Values estimated by a neural network for materials that may not exist:

We ran ML-r²SCAN+rVV10 on C$_3$H$_7$N$_4$Cl (C2/c) and found that its formation energy from the elements is -0.2 eV/atom.
We ran ML-hybrid DFT (HSE06) on Rb$_3$In$_3$Sn$_2$O$_9$ (I4) and found that its predicted bandgap is 2.1 eV.